Machine-learning estimates, not calculations

* wurtzite GaN (P63mc), Be at a Ga site paired with an extra, interstitial Cu atom: ML-estimated HSE06 binding energy for E_F pinned at the valence band's top 1.67 eV
* θ-Al2O3, substitutional Sr on the Al site and one Li atom in an interstitial position side by side: surrogate HSE06 complex binding energy with E_F at mid-gap 0.79 eV
* orthorhombic Si2N2O, nearest-neighbor pair of a V_N vacancy and arsenic on the nitrogen site: ML-HSE06 binding energy for As_N(+1) + v_N(+1) → As_N–v_N(+2) 0.14 eV
* diamond cubic Si (Fd-3m), Se on Si's site next to interstitial vanadium (V, which isn't a vacancy): ML-HSE binding energy (positive if they attract) (Se_Si(0) + vanadium_i(0) → Se_Si–vanadium_i(0)) 1.23 eV
* HfO2 (Pca21), substitutional K on the Hf site and one Al atom in place of a host Hf atom on neighbouring sites: ML-estimated HSE06 binding energy of the pair in charge state -2 1.43 eV
* hexagonal La2O3, nearest-neighbor pair of Zn replacing a La atom and substitutional Si on the O sublattice: estimated HSE06 binding energy associated with Si_O(-1) + Zn_La(-1) → Si_O–Zn_La(-2) 1.4 eV
* zinc-blende SiGe (F-43m), interstitial F paired with a K atom at an interstitial site, an ordered alloy: estimated HSE06 defect-pair binding energy for F_i(-1) + K_i(+1) → F_i–K_i(0) 0.6 eV
* α-quartz SiO2 (P3221), fluorine on the oxygen site next to zinc substituting for silicon: surrogate HSE06 binding energy of the neutral pair 6.48 eV
* 4H-SiC, substitutional Se on the Si site as a nearest neighbour of substitutional K on the C site: surrogate HSE06 association energy for K_C(-1) + Se_Si(+1) → K_C–Se_Si(0) 3.51 eV
* diamond-cubic Ge, complex of As on the Ge site and substitutional Te on the Ge sublattice: ML-HSE06 binding energy (positive if they attract) (Fermi level at the conduction band's bottom) 0.29 eV
* rutile SnO2 (P42/mnm), extra K atom between lattice sites paired with the Cl_O substitutional defect at nearest-neighbour distance: estimated HSE06 binding energy associated with Cl_O(+1) + K_i(+1) → Cl_O–K_i(+2) -0.27 eV
* beta-Ga2O3, 1NN complex of Ag on the Ga sublattice with the Fe_Ga substitutional defect: estimated HSE06 pair binding energy (Ag_Ga(-2) + Fe_Ga(0) → Ag_Ga–Fe_Ga(-2)) 0.08 eV